{"formula": "BaAg8Te4S6", "sg": "P63/m", "xc": "ML-revTPSS", "estimated band gap [eV]": 0.0}